Estimated by a model fitted to DFT

estimated r²SCAN+rVV10 gives P6/mmm YCu5(0001) on Fm-3m Mg2Sn(111) (remark: this method failed a lab check: work of separation) a work of separation (WoS) of 2.28 J m⁻².

estimated r²SCAN+rVV10 predicts that KPrTe<sub>2</sub>(0001) [R-3m] on a LiRhO<sub>2</sub>(0001) [R-3m] substrate has a work of separation (WoS) of 0.9 J m⁻².